Surrogate-model predictions

Q: What does estimated r²SCAN+rVV10 give for Mg₂Si(110) with a HoHg(110) overlayer (remark: this method failed a lab check: work of separation)?
A: The work of separation is 1.79 J/m².

Q: What does estimated r²SCAN+rVV10 give for Ti₃InN(111) with a Zr₃AlN(001) overlayer?
A: The work of separation is 3.03 J/m².